Surrogate-model predictions

Calculations on the (Au_Si + Cr_i) complex in 4H-SiC with surrogate HSE06 yield an E_b for E_F at midgap (isolated defects minus complex) of 2.49 eV.